About these data: all values are estimated by a machine-learned model of the named method and are neither calculated nor measured. Some random noise has been added.

Evaluating the pairwise binding energy for a defect pair in crystalline InGaZnO4, with Ga and Zn ordered in rows with the V_Zn defect next to W substituting for Zn (remark: all defects neutral) with ML-estimated HSE06 gives about 4.4 eV.
Going by ML-estimated HSE06, the binding energy (neutral pair relative to its separate neutral parts, positive if bound) for an extra C atom on the monolayer trapped at the Mo vacancy in monolayer MoTe2 should be about 1.0 eV.
Using ML-estimated r2SCAN, we find that the relaxed work of separation for the Ir(111)/rutile-type TiO2(101) junction incorporating C impurities at 2.0e14 cm⁻² (remark: not checked against measurements) is 0.7 J/m2.
In ML-estimated HSE06, the pair dissociation energy (energy needed to split the neutral pair into isolated neutral defects) associated with the Hf-on-Ti substitution in the first coordination shell of the V_Ti defect in anatase TiO2 is about -0.2 eV.
